cubic Hf<sub>3</sub>Zr<sub>7</sub>S<sub>20</sub> (Fm-3m, No. 225), at a temperature of 300 K / ML-r²SCAN+rVV10 / median heat-carrier lifetime: 25.4 ps
Sr8Mg7PtO16 (P3), at 300 K / ML-DFT-r2SCAN / median heat-carrier lifetime: 6.9 ps
BaMgAg2P2 (P-3), at 300 K / ML-r²SCAN+rVV10 / median heat-carrier lifetime: 7.7 ps
monoclinic Al<sub>6</sub>Fe<sub>4</sub>Pb<sub>5</sub>O<sub>20</sub> (C2, No. 5), at a temperature of 300 K / ML-r²SCAN+U / median heat-carrier lifetime: 7.6 ps
GaP3O9 (P21/c), at 300 K / ML-DFT-r2SCAN / median heat-carrier lifetime: 5.1 ps
monoclinic NaSnO(AsO<sub>4</sub>) (C2/c, No. 15), at a temperature of 300 K / ML-DFT-r2SCAN / median heat-carrier lifetime: 4.2 ps
MnIr2Se4 (Fd-3m), at 300 K / ML-DFT-r2SCAN / median heat-carrier lifetime: 60 ps
MgAl2SiO6 (C2), at 300 K / ML-DFT-r2SCAN / median heat-carrier lifetime: 9.0 ps
monoclinic AcGaN<sub>2</sub> (P2<sub>1</sub>/c, No. 14), at a temperature of 300 K / ML-DFT-r2SCAN / median heat-carrier lifetime: 10.7 ps
trigonal CaSnTe<sub>2</sub> (P3m1, No. 156), at a temperature of 300 K / ML-r²SCAN+rVV10 / median heat-carrier lifetime: 7.8 ps
tetragonal ZnPd<sub>2</sub>O<sub>4</sub> (I4<sub>1</sub>/amd, No. 141), at a temperature of 300 K / ML-r²SCAN+U / median heat-carrier lifetime: 24.8 ps
MgZnBeO3 (P61), at 300 K / ML-DFT-r2SCAN / median heat-carrier lifetime: 25.7 ps
hexagonal Tl<sub>3</sub>V<sub>4</sub>CrF<sub>12</sub> (P6<sub>3</sub>mc, No. 186), at a temperature of 300 K / ML-DFT-r2SCAN / median heat-carrier lifetime: 2.57 ps
orthorhombic Sr<sub>3</sub>LaMnEuO<sub>8</sub> (Amm2, No. 38), at a temperature of 300 K / ML-r²SCAN+U / median heat-carrier lifetime: 6.3 ps
Ga2SnTe (I-42d), at 300 K / ML-r²SCAN+rVV10 / median heat-carrier lifetime: 67 ps
Sr10(PO4)6Se (P-3), at 300 K / ML-DFT-r2SCAN / median heat-carrier lifetime: 2.40 ps
As2SeS2 (P21/c), at 300 K / ML-r²SCAN+rVV10 / median heat-carrier lifetime: 13.9 ps
monoclinic Na<sub>2</sub>KF<sub>4</sub> (P2<sub>1</sub>/c, No. 14), at a temperature of 300 K / ML-DFT-r2SCAN / median heat-carrier lifetime: 2.74 ps
monoclinic KRuO(VO<sub>4</sub>) (C2/c, No. 15), at a temperature of 300 K / ML-DFT-r2SCAN / median heat-carrier lifetime: 4.5 ps
orthorhombic La<sub>2</sub>GaSbO<sub>7</sub> (Imma, No. 74), at a temperature of 300 K / ML-DFT-r2SCAN / median heat-carrier lifetime: 6.6 ps
monoclinic SbNbO<sub>4</sub> (C2/c, No. 15), at a temperature of 300 K / ML-DFT-r2SCAN / median heat-carrier lifetime: 1.63 ps
tetragonal CoIn<sub>2</sub>S<sub>4</sub> (I4<sub>1</sub>/amd, No. 141), at a temperature of 300 K / ML-r²SCAN+U / median heat-carrier lifetime: 43 ps
monoclinic Mg<sub>2</sub>TeSe (Cm, No. 8), at a temperature of 300 K / ML-r²SCAN+rVV10 / median heat-carrier lifetime: 45 ps
Ni3B2O6 (P63mc), at 300 K / ML-r²SCAN+U / median heat-carrier lifetime: 11.9 ps